ML-r2SCAN predicts that an isolated Nb impurity in Ru in P63/mmc, no. 194 has a heat of solution from its element of -0.55 eV.

ML-r2SCAN+rVV10 gives a dilute Co solute in C in P63/mmc a heat of solution from its element of 5.32 eV.

ML-r2SCAN gives an isolated Nb impurity in Re in P63/mmc, no. 194 a heat of solution from its element of -0.19 eV.

ML-r2SCAN gives a dilute Se solute in Y in I4/mmm a heat of solution from its element of -2.59 eV.

ML-r2SCAN gives an isolated Mo impurity in Ca in Im-3m, no. 229 a heat of solution from its element of 1.84 eV.

ML-r2SCAN predicts that an isolated Sn impurity in body-centered tetragonal In has a heat of solution from its element of 0.41 eV.

ML-r2SCAN gives an isolated Ti impurity in body-centered cubic Mo a heat of solution from its element of -0.98 eV.

ML-r2SCAN predicts that an isolated Au impurity in ω-Hf has a heat of solution from its element of -0.45 eV.